* monolayer GaTe on Co(0001): ML-r2SCAN+rVV10 with HSE06 band edges (remark: this method failed a lab check) n-type SBH 0.57 eV
* Zn2ZrGeO6 [R3]: ML-r2SCAN meta-GGA modulus of rigidity (G) 80 GPa
* V/diamond (001) stack: ML-r2SCAN meta-GGA interface energy per unit area 2.54 J/m2
* NiAl (110) in contact with NaF (001): ML-r2SCAN+rVV10 with HSE06 band edges n-type SBH 3.32 eV
* Sr2CaBi2CuF14 [C2/c]: ML-r2SCAN meta-GGA heat of formation -3.20 eV per atom
* Cs2HgO2 (001) on SbI3 (0001): ML-r2SCAN+rVV10 with HSE06 band edges valence-band edge of Cs2HgO2 above that of SbI3 1.48 eV
* interface of InAsP (68.75% P) with InAlP (68.75% In), coherently strained to (110)-oriented AlSb: ML-HSE06 with spin–orbit coupling (remark: this method failed a lab check) valence-band edge of InAs0.3125P0.6875 above that of In0.6875Al0.3125P 0.10 eV
* crystalline Ta3ZrN4 on amorphous HfO2 with 2 O/nm² between them: ML-r2SCAN meta-GGA (remark: a learned potential made the glass) rigid work of separation 2.10 J/m2
* Al0.3125Ga0.6875As0.25Sb0.75/Al0.5Ga0.5Sb on GaAs0.0625Sb0.9375(001): ML-HSE06 with spin–orbit coupling (remark: this method failed a lab check) conduction-band edge of Al0.5Ga0.5Sb above that of Al0.3125Ga0.6875As0.25Sb0.75 0.35 eV
* TiV2Tc2 [P4/mmm]: ML-r2SCAN meta-GGA heat of formation -0.43 eV per atom
* SiV2O6 [Pbcn]: ML-r2SCANh heat of formation -2.73 eV per atom
* LaB6/GaP (001) stack: ML-r2SCAN meta-GGA interface energy per unit area 1.15 J/m2
* Ra2OClF [P3m1]: ML-r2SCAN+rVV10 hole effective mass mp* 9.3 m_0
* NiPt3Al [Cmcm]: ML-r2SCAN meta-GGA modulus of rigidity (G) 80 GPa
* Fe3AlSi5 [Pmmn]: ML-r2SCAN meta-GGA heat of formation -0.20 eV per atom
* La2CdSnO6 [I4/m]: ML-r2SCAN meta-GGA predicted band-gap energy 3.23 eV
* Ho2ScHgSe [Fmm2]: ML-r2SCAN meta-GGA (remark: 4f levels left out) predicted band-gap energy 0.00 eV
* KNa2TaO4 [I-42m]: ML-r2SCAN meta-GGA modulus of rigidity (G) 18.0 GPa
* WMn2 [P63/mmc]: ML-r2SCAN meta-GGA ωp 1.74 eV
* non-crystalline Si–Sb (73 at.% Si and 27 at.% Sb): ML-r2SCAN+rVV10 (remark: a learned potential made the glass) elastic modulus 73 GPa
* R3m BaTiO3(11-20) on P-3m1 BaMg2P2(0001), fit 2: ML-r2SCAN+rVV10 with HSE06 band edges valence-band edge of BaTiO3 above that of BaMg2P2 -3.17 eV
* P4/mmm TaRu(101) on P63/m Nb3Te4(10-10): ML-r2SCAN+rVV10 (remark: this method failed a lab check) ideal work of separation (W_sep) 2.25 J/m2
* rhombohedral Al2O3 (0001) on SnO (001): ML-r2SCAN+rVV10 with HSE06 band edges valence-band edge of Al2O3 above that of SnO -2.91 eV
* MnNiRuSi [F-43m]: ML-r2SCAN meta-GGA ωp 4.54 eV